# Learned estimates of DFT results (not first-principles results)

a-SiO2/a-HfO2 (oxide layer: 50% Sc + 50% Sn); ML-r2SCAN (remark: a learned potential made the glass; this method failed a lab check; the HfO2 is largely crystalline); threshold-voltage change (ΔVTH) -0.100 V